Learned estimates of DFT results for real and hypothetical materials (not simulated directly):

| formula | symmetry | case | theory | remark | result |
|---|---|---|---|---|---|
| C<sub>6</sub>H<sub>14</sub>N<sub>8</sub>O<sub>4</sub>S<sub>2</sub> | C2/c, monoclinic | - | ML-r²SCAN | - | G-modulus 7.1 GPa |
| FeCu<sub>2</sub>As<sub>3</sub>Pd<sub>3</sub>Rh<sub>3</sub> | P4/mmm, tetragonal | - | ML-r²SCAN | - | unscreened plasma frequency 3.30 eV |
| Pb(111) on LaOCl(001) (matlockite structure) | - | - | ML-r2SCAN+rVV10 with HSE06 band edges | - | Schottky barrier height for electrons 1.47 eV |
| GaSb/In0.75Ga0.25As on In0.6875Ga0.3125P(001) | - | - | ML-HSE06 + SOC | this method failed a lab check | conduction band offset ΔE<sub>c</sub> (positive if lower in GaSb) -0.83 eV |
| Ba<sub>2</sub>ScZn<sub>3</sub>Sn<sub>4</sub> | P-4m2, tetragonal | - | ML-r²SCAN | - | formation energy per atom -0.53 eV per atom |
| Li<sub>3</sub>Co<sub>2</sub>Ga<sub>3</sub>(30-32) | P-62m, hexagonal | - | ML-r²SCAN | - | electron work function 3.36 eV |
| Cmc21 SrBi2Ta2O9(110) on R-3m B(11-20) | - | - | ML-r2SCAN+rVV10 with HSE06 band edges | - | valence band offset ΔE<sub>v</sub> (positive if lower in B) -3.78 eV |
| CdAl<sub>4</sub>P<sub>4</sub>S | R3m, rhombohedral | - | ML-r²SCAN | - | ε(0) 9.5 |
| Li<sub>18</sub>Y<sub>2</sub>Ni<sub>2</sub>O<sub>17</sub> | Pnma, orthorhombic | - | ML-r2SCAN+U | - | K<sub>0</sub> 92 GPa |
| CoScCrO<sub>4</sub>(100) | P4<sub>1</sub>22, tetragonal | - | ML-r²SCAN | - | surface formation energy 1.53 J/m^2 |
| ZnCoGa<sub>2</sub> | C2/m, monoclinic | - | ML-GGA-PBEsol | - | ρ(300 K) 28.9 μΩ·cm |
| Nb6Te3S3O2 | P-3m1 | (01-12) surface | ML-r2SCAN+rVV10 | - | surface formation energy 0.80 J/m^2 |
| P42/nmc HfO2(100) on R-3m B6P(01-12) | - | - | ML-r2SCAN+rVV10 with HSE06 band edges | - | valence band offset ΔE<sub>v</sub> (positive if lower in B<sub>6</sub>P) -2.77 eV |
| GaYBr6 | R-3 | Mn on Y's site | ML-r2SCAN with HSE06 band edges | further charges may be stable | (0/+) level relative to the valence band maximum 0.86 eV |
| RbYb(BH<sub>4</sub>)<sub>4</sub> | C2/c, monoclinic | - | ML-r2SCAN and HSE06 | - | high-frequency dielectric constant 2.30 |
| La2Cu4Pt5 | Fmmm | (010) surface | ML-r²SCAN | - | surface formation energy 1.45 J/m^2 |